Estimates from a network trained on simulations for materials that may not exist (not calculations).

C₈H₁₃FN₂O₄Pd [P2₁/m]
functional: ML-r2SCAN+SOC
conduction spin splitting coefficient α: 0.0000 eV Å

Bi₂(SeO₄)(TeO₃)₂ [C2/c]
functional: ML-r²SCAN
vibrational free energy (600 K): -85 meV/atom

Ba₂Zn₄Cr₃P₈O₃₀ [P3̄]
functional: ML-r2SCAN+U
vibrational free energy (1000 K): -158 meV/atom

Ni₇Cu₆Ge₂ [Fd3̄m]
functional: ML-r²SCAN
vibrational free energy (1000 K): -361 meV/atom

Cs₃MnCl₅ [I4/mcm]
functional: ML-r2SCAN+U+rVV10
electron mass (in the ab plane): 12.3 m_e

SrPtAl₂ [Cmcm]
functional: ML-r²SCAN
interband ε2 (0.75 eV): 36.9

Rb2MoF6 [P-3m1]
functional: ML-r2SCAN+U
distance to the next valence band of its spin: 0.000 eV

CdZnSb₄ [P2₁2₁2₁]
functional: ML-r2SCAN+rVV10 shifted to the HSE06 gap
birefringence at long wavelengths: 0.113

BaMn₄P₁₂ [Im3̄]
functional: ML-r2SCAN+rVV10
bulk over shear modulus: 1.155

Ga₅Pt [Cmmm]
functional: ML-r²SCAN
Debye temperature: 233 K

Y₄Sc₂Sn₃Se₁₂ [C2]
functional: ML-r2SCAN shifted to the HSE06 gap+SOC
direct absorption at 589 nm: 10.2 per μm

CaNiIrSi₂ [I4̄m2]
functional: ML-r²SCAN
elastic constant (C11): 223 GPa

Y4N2Te3 [Pnma]
functional: ML-r2SCAN+rVV10
vibrational free energy (200 K): 13.6 meV/atom

PrAlWO6 [P-31c]
functional: ML-r2SCAN+SOC
valence spin splitting: 0.00 meV

Y₃Ni₂Al₉ [Immm]
functional: ML-r²SCAN
rms Fermi velocity: 4.44 ×10⁵ m/s

TiMnAuP [Pmm2]
functional: ML-r2SCAN+rVV10
least unscreened plasma energy over polarisations: 2.30 eV